## Al₃PdSc₃Si₂ [P6̄2m, hexagonal]
ML-DFT-r2SCAN results
elastic stiffness constant C12: 68 GPa

## C₁₂H₁₀Br₃N₂As [P1̄, triclinic]
ML-r2SCAN+rVV10 results
elastic stiffness constant C12: 9 GPa

## ZnAg₂SrSi [I4mm, tetragonal]
ML-DFT-r2SCAN results
elastic stiffness constant C12: 26 GPa

## In₅RhY [P4/mmm, tetragonal]
ML-DFT-r2SCAN results
elastic stiffness constant C12: 38 GPa

## Pt₃FeCa₃ [Cmcm, orthorhombic]
ML-DFT-r2SCAN results
elastic stiffness constant C12: 64 GPa

## Li2Ba4Hg3P6 [C222]
ML-r2SCAN+rVV10 results
elastic stiffness constant C12: 27 GPa

## Mo₂SrBaSe₈ [I4̄m2, tetragonal]
ML-DFT-r2SCAN results
elastic stiffness constant C12: 18 GPa

## Ga₅Cu₂Y₄ [P2/m, monoclinic]
ML-DFT-r2SCAN results
elastic stiffness constant C12: 54 GPa

## Hf₂Nb₂Sc₃ [Cmmm, orthorhombic]
ML-DFT-r2SCAN results
elastic stiffness constant C12: 64 GPa

## Rh₂Ni₂Ga₅MnSc₅ [R3̄m, rhombohedral]
ML-DFT-r2SCAN results
elastic stiffness constant C12: 85 GPa

## PtRhCa₄ [C2/c, monoclinic]
ML-DFT-r2SCAN results
elastic stiffness constant C12: 27 GPa

## PdHoSi [P6₃/mmc, hexagonal]
ML-DFT-r2SCAN results
elastic stiffness constant C12: 108 GPa

## Au2P2O7 [C2/m]
ML-DFT-r2SCAN results
elastic stiffness constant C12: 31 GPa

## Au₁₀ScY₄PrCa₄ [P1, triclinic]
ML-DFT-r2SCAN results
elastic stiffness constant C12: 57 GPa

## La3ScZn8 [R3m]
ML-DFT-r2SCAN results
elastic stiffness constant C12: 47 GPa

## VTi₂P₃O₁₄ [R3̄, rhombohedral]
ML-r2SCAN+U results
elastic stiffness constant C12: 37 GPa